Approximate values from a learned model for real and hypothetical materials (not calculations).

tetragonal ZnAl2SiO4(OH)4 [I41/a] was studied in ML-r²SCAN (remark: without LO-TO splitting), where its ω_max(Γ) equals 3749 cm-1.
Within ML-r²SCAN+rVV10, rhombohedral Nd3SmSeS3Cl4 [R3m] (remark: without LO-TO splitting) is found to have an ω_max(Γ) of 307 cm-1.
Within ML-r²SCAN, monoclinic BPH9C3 [P21/c] (remark: without LO-TO splitting) is found to have an ω_max(Γ) of 3153 cm-1.
Within ML-r²SCAN+U, Ba3FeRhO6 [R-3c] (remark: without LO-TO splitting) is found to have an ω_max(Γ) of 576 cm-1.
AlRuF6 [R-3] was studied in ML-r²SCAN+U (remark: without LO-TO splitting), where its ω_max(Γ) equals 669 cm-1.
Within ML-r²SCAN+rVV10, monoclinic Mg3Zn6HgTe6Se4 [P21] (remark: without LO-TO splitting) is found to have an ω_max(Γ) of 291 cm-1.
Within ML-r²SCAN+rVV10, monoclinic Na4H6PtPb2O9 [Cm] (remark: without LO-TO splitting) is found to have an ω_max(Γ) of 3538 cm-1.
Within ML-r²SCAN, tetragonal Ag8GaAl7S16 [I-4] (remark: without LO-TO splitting) is found to have an ω_max(Γ) of 452 cm-1.
Within ML-r²SCAN+rVV10, AlCdInFeSb5 [P-4m2] (remark: without LO-TO splitting) is found to have an ω_max(Γ) of 286 cm-1.
monoclinic MgLa2O4 [C2/c] was studied in ML-r²SCAN+rVV10 (remark: without LO-TO splitting), where its ω_max(Γ) equals 633 cm-1.
Within ML-r²SCAN, orthorhombic CaScCo8Si2B4 [Pmmm] (remark: without LO-TO splitting) is found to have an ω_max(Γ) of 684 cm-1.
Within ML-r²SCAN+U, Co2As2O7 [P1] (remark: without LO-TO splitting) is found to have an ω_max(Γ) of 916 cm-1.